| crystal | method | remark | predicted Tauc gap [eV] |
|---|---|---|---|
| a-Al2O3-BaO (37 mol% Al2O3, balance BaO) | ML-r2SCAN with HSE06's shift | a learned potential made the glass; this method failed a lab check | 4.95 |
| a-Ga8Se14Te68Zr10 | ML-r2SCAN with HSE06's shift | a learned potential made the glass; this method failed a lab check | 0.72 |